Calculated results with some random noise added

Compound, Space group, Case, Functional, Remark, Result
wurtzite GaN, -, Ca_Ga-Ge_Ga complex, approximate HSE06, -, energy of the +1/0 transition above the valence band top 0.51 eV
hexagonal La2O3, -, Si in place of one La atom paired with Zr in place of one La atom, approximate HSE06, the host may rearrange around Si_La–Zr_La(+3), E(+3/+2) − E_VBM 0.4 eV
monoclinic HfO2, -, nearest-neighbour configuration of In at a site normally held by Hf and Ti substituting for Hf, approximate HSE06, -, location of ε(0/-1) above the valence band edge 0.46 eV
bixbyite Y2O3, -, Al on Y's site next to Hf on Y's site, approximate HSE06, -, ε(+2/+1) − E_V 0.21 eV
α-Al2O3, -, Hf_Al-V_Al complex, approximate HSE06, -, (-1/-2) level measured from the valence band maximum 1.11 eV
cubic CdTe, -, vacancy of Te next to interstitial H, approximate HSE06, -, +3/+1 level relative to the VBM -0.08 eV
zinc-blende GaAs, F-43m, nearest-neighbour configuration of Mg occupying one Ga site and the V_Ga defect, approximate HSE06, Mg_Ga–v_Ga can rearrange into a lower defect, ε(-3/-4) − E_V 1.28 eV
4H-SiC, -, Cl on C's site next to P on C's site, approximate HSE06, -, ε(+1/0) above the valence band maximum 2.29 eV